ML-r2SCAN+U gives Ca₁₅MgFe₂O₁₈ in P31m an electron density of states mass of 1.64 m_e.
ML-r2SCAN+U predicts that Na₆NiF₈ in Fm-3m has an electron density of states mass of 8.4 m_e.
ML-r2SCAN+rVV10 predicts that Cs5Pd2S4ICl8 in Immm has an electron density of states mass of 3.8 m_e.
ML-r²SCAN predicts that SrEu(CN₂)I₂ in Cm has an electron density of states mass of 0.76 m_e.
ML-r2SCAN+rVV10 predicts that GaTeBr₇ in Pc has an electron density of states mass of 4.6 m_e.
ML-r²SCAN predicts that CeYPaO₆ in P3m1 has an electron density of states mass of 24.3 m_e.
ML-r2SCAN+U gives SrMn₃O₆ in Cc an electron density of states mass of 5.9 m_e.
ML-r2SCAN+rVV10 gives K₄RbCl₅ in Pma2 an electron density of states mass of 0.45 m_e.
ML-r²SCAN gives Sr₂AcCuO₄ in Cmcm an electron density of states mass of 0.92 m_e.
ML-r2SCAN+rVV10 gives TlI2 in Pnna an electron density of states mass of 1.27 m_e.
ML-r2SCAN+U gives Ba₂MgCo₂O₆ in R-3m an electron density of states mass of 13.1 m_e.
ML-r2SCAN+rVV10 predicts that C₁₅H₁₀F₂O in P-1 has an electron density of states mass of 6.5 m_e.
ML-r2SCAN+rVV10 predicts that CuIn₅Te₈ in P-4 has an electron density of states mass of 0.125 m_e.
ML-r²SCAN predicts that PaTiMoO₆ in P-31c has an electron density of states mass of 12.7 m_e.
ML-r²SCAN gives Ba₂YRb₅S₆ in C2/m an electron density of states mass of 0.90 m_e.
ML-r2SCAN+rVV10 predicts that (NF₃)(CF₄) in R3m has an electron density of states mass of 4.4 m_e.